{"formula": "In0.1875Al0.8125Sb–InAs0.75Sb0.25 heterointerface (substrate: GaSb(001))", "xc": "ML-HSE06 + spin-orbit coupling", "remark": "this method failed a lab check", "barrier height for holes going from In0.1875Al0.8125Sb to InAs0.75Sb0.25 [eV]": 0.08}
{"formula": "In0.6875Al0.25Ga0.0625P–In0.875Ga0.125P heterointerface (substrate: AlSb(001))", "xc": "ML-HSE06 + spin-orbit coupling", "remark": "this method failed a lab check", "barrier height for holes going from In0.6875Al0.25Ga0.0625P to In0.875Ga0.125P [eV]": -0.06}